# Predictions of a model fitted to DFT for known or invented materials

Compound & Space group & System & Method & Remark & Result \\
\hline
amorphous Te₀.₇₆Se₀.₂Ga₀.₀₄ & - & - & ML-HSE06 & a learned potential made the glass & predicted bandgap without tail states 1.20 eV \\
amorphous Mg₀.₉Hf₀.₁O₁.₁ on 4H-SiC & - & - & ML-r2SCAN with hybrid band edges & a learned potential made the glass; this method failed a lab check & electron barrier height -0.03 eV \\
CsNaS & P6₃/mmc & Ba incorporated on the Cs sublattice (Ba_Cs), under the most favorable growth conditions for the defect & ML-r2SCAN+rVV10 with HSE06 band edges & further charges may be stable & formation energy with the Fermi level at midgap -0.17 eV \\
Ba₄FeNbS₈ & Cmmm & - & ML-r2SCAN+U and HSE06 & - & static ε_r 26.1 \\
NiSnSe(100) surface & P2₁3 & - & ML-RPBE & - & H adsorption energy (RPBE) 0.22 eV \\
P in Al at 900 K & - & - & ML-r²SCAN & - & free energy change per solute atom on segregation from the bulk to grain boundaries -0.56 eV \\
Cd0.8125Mg0.1875S0.9375Te0.0625/In0.875Ga0.125As0.6875P0.3125 on In0.625Al0.375As(001) & - & - & ML-HSE06 with spin–orbit coupling & this method failed a lab check & conduction band offset of In₀.₈₇₅Ga₀.₁₂₅As₀.₆₈₇₅P₀.₃₁₂₅ with respect to Cd₀.₈₁₂₅Mg₀.₁₈₇₅S₀.₉₃₇₅Te₀.₀₆₂₅ -0.30 eV \\
Nb₃TeIBr₃Cl₃ & Cm & - & ML-r2SCAN+rVV10 & - & m_h 7.2 m₀ \\